Machine-learning estimates for possibly hypothetical materials (not first-principles results)

crystal, symmetry, case, theory, remark, result
Pd(111)/Ta-terminated Ta2AlC(0001) stack, -, -, ML-r²SCAN+rVV10, this method failed a lab check, work of interfacial separation per unit area 5.7 J m-2
film of VPt on AlSb(001), -, -, ML-r²SCAN, -, interface energy 0.3 J m-2
(C3AsN3IF7)(C3AsN3F8)3(010), P1, -, ML-r²SCAN+rVV10, -, E_surf 0.1 J m-2
KNa2YSi6O15, Imma, "nitrogen on the oxygen site (N_O), in the growth environment that most promotes this defect", ML-r²SCAN with HSE06 band edges, further charges may be stable, defect formation energy with EF halfway between the VBM and CBM 1.8 eV
GaAs–Ga0.1875In0.8125As heterointerface on a (001) In0.0625Ga0.9375As substrate, -, -, ML-HSE06 + SOC, this method failed a lab check, conduction band offset ΔEc (positive if lower in GaAs) -0.5 eV
glassy Hf24.5Na17.7O57.8, -, -, ML-r²SCAN with HSE06's shift, a learned potential made the glass; this method failed a lab check, predicted Eg (Tauc) 5.4 eV
Pt(111) on TaN-ended Ta2N(11−21) (ε-Fe2N structure), -, -, ML-r²SCAN+rVV10, this method failed a lab check, work of interfacial separation per unit area 5.0 J m-2
film of VRh on GaN(000-1), -, -, ML-r²SCAN with HSE06 band edges, this method failed a lab check, Ec − EF at the interface 0.6 eV
Pt(100)/InP(111)B, -, -, ML-r²SCAN+rVV10 with HSE06 band edges, this method failed a lab check, Ec − EF at the interface 0.5 eV
glassy GeTeSeS (atomic ratio Ge:Te:Se:S = 12:45:33:10), -, -, ML-r²SCAN+rVV10, a learned potential made the glass, gravimetric density 4.8 g cm⁻³
Ga0.625In0.375As–In0.3125Al0.375Ga0.3125As0.6875Sb0.3125 heterointerface on a (001) GaSb substrate, -, -, ML-HSE06 + SOC, this method failed a lab check, conduction band offset ΔEc (positive if lower in In0.375Ga0.625As) 0.5 eV
ZnB3SiN5, Cm, -, ML-r²SCAN, -, optical permittivity ε_opt 4.5